Values estimated by a neural network for possibly hypothetical materials (not first-principles results)

When Co<sub>2</sub>CuGe<sub>3</sub>O<sub>8</sub> in P-1 is calculated with ML-DFT-r2SCAN, the phonon free energy F<sub>ph</sub>(100 K) is 67.4 meV/atom.
We ran ML-r²SCAN+rVV10 shifted to the HSE06 gap on Rb<sub>3</sub>Ce<sub>3</sub>ZrS<sub>8</sub> in R-3m and found that its index of refraction along c at a wavelength of 589 nm is 1.98.
When LaHfTiIr<sub>2</sub> in I-4m2 is calculated with ML-DFT-r2SCAN, the absorptive part of the interband relative permittivity at 1.5 eV is 23.2.
When KUVO<sub>6</sub> in P-1 is calculated with ML-r²SCAN+U, the c-axis electron effective mass is 11.3 m₀.